# Estimates from a network trained on simulations for materials that may not exist (not calculations)

When a H interstitial (Hᵢ) in NiGe₆₄ (R3̄m) is calculated with an ML model of the study of a defect (r²SCAN, against HSE06's band edges) (remark: further charges may be stable), the ΔE_f of the defect at midgap under optimal growth conditions for its formation is 1.7 eV. We ran ML-r²SCAN+rVV10 on amorphous Ca81H19 at 2.372 g/cm³ (remark: a learned potential made the glass) and found that its Young's modulus is 31 GPa.